Estimates from a network trained on simulations for known or invented materials:

Task: estimate the ML-HSE06 result for Ga2Si2O7 (#2) (remark: without LO-TO splitting).
Answer: highest Γ-point phonon frequency 1103 1/cm

Task: estimate the ML-r2SCAN0 result for Tc2Ca9Sr25O38 (#123) (remark: without LO-TO splitting).
Answer: highest Γ-point phonon frequency 579 1/cm

Q: What does ML-r2SCAN give for Ba3Si2As4 (#41) (remark: without LO-TO splitting)?
A: The highest Γ-point phonon frequency is 454 1/cm.

Q: What does ML-r2SCAN+rVV10 give for V4PS8 (#156) (remark: without LO-TO splitting)?
A: The highest Γ-point phonon frequency is 497 1/cm.

Q: What does ML-r2SCAN give for TaHfInO6 (#102) (remark: without LO-TO splitting)?
A: The highest Γ-point phonon frequency is 824 1/cm.

Q: What does ML-r2SCAN+U give for NaCa8Cu3As7O32S (#1) (remark: without LO-TO splitting)?
A: The highest Γ-point phonon frequency is 1066 1/cm.

Task: estimate the ML-r2SCAN+rVV10 result for GaYTe3 (#40) (remark: without LO-TO splitting).
Answer: highest Γ-point phonon frequency 224 1/cm

Task: estimate the ML-r2SCAN+rVV10 result for Ba2(H2AsO3)2(C2O4) (C2/c) (remark: without LO-TO splitting).
Answer: highest Γ-point phonon frequency 3322 1/cm

Q: What does ML-r2SCAN give for Pd2La2O7 (#227) (remark: without LO-TO splitting)?
A: The highest Γ-point phonon frequency is 598 1/cm.

Task: estimate the ML-r2SCANh result for Ra2Hf9Si3O26 (P21/c) (remark: without LO-TO splitting).
Answer: highest Γ-point phonon frequency 1028 1/cm

Q: What does ML-r2SCAN give for C15b Ni5Hf (remark: without LO-TO splitting)?
A: The highest Γ-point phonon frequency is 395 1/cm.

Task: estimate the ML-r2SCAN+rVV10 result for C10H6CoN6NaO8 (P-1) (remark: without LO-TO splitting).
Answer: highest Γ-point phonon frequency 3296 1/cm

Q: What does ML-r2SCAN give for Pb2HgMgNa4 (#12) (remark: without LO-TO splitting)?
A: The highest Γ-point phonon frequency is 232 1/cm.

Q: What does ML-r2SCAN+rVV10 give for magnesium diiodide (MgI2) (#166) (remark: without LO-TO splitting)?
A: The highest Γ-point phonon frequency is 257 1/cm.

Task: estimate the ML-r2SCAN+rVV10 result for C6H5ClN6 (#7) (remark: without LO-TO splitting).
Answer: highest Γ-point phonon frequency 3235 1/cm

Task: estimate the ML-r2SCAN result for CaB9N (#166) (remark: without LO-TO splitting).
Answer: highest Γ-point phonon frequency 1243 1/cm

Q: What does ML-r2SCAN give for AgMg4As3O12 (#122) (remark: without LO-TO splitting)?
A: The highest Γ-point phonon frequency is 864 1/cm.

Task: estimate the ML-r2SCAN result for Rb3ICl2F16 (R-3m) (remark: without LO-TO splitting).
Answer: highest Γ-point phonon frequency 672 1/cm

Task: estimate the ML-r2SCAN+rVV10 result for CuYCaTe3 (#63) (remark: without LO-TO splitting).
Answer: highest Γ-point phonon frequency 188 1/cm

Q: What does ML-r2SCAN+rVV10 give for Ga2BaCl8 (#13) (remark: without LO-TO splitting)?
A: The highest Γ-point phonon frequency is 401 1/cm.

Task: estimate the ML-r2SCAN0 result for Ca5Si8O21 (#15) (remark: without LO-TO splitting).
Answer: highest Γ-point phonon frequency 1192 1/cm

Task: estimate the ML-r2SCAN result for In6Ga7SbP14 (R3) (remark: without LO-TO splitting).
Answer: highest Γ-point phonon frequency 361 1/cm

Q: What does ML-r2SCAN+rVV10 give for HgCaSi2P4 (#82) (remark: without LO-TO splitting)?
A: The highest Γ-point phonon frequency is 491 1/cm.

Task: estimate the ML-r2SCANh result for Na3LiCd4O8 (P63/mmc) (remark: without LO-TO splitting).
Answer: highest Γ-point phonon frequency 697 1/cm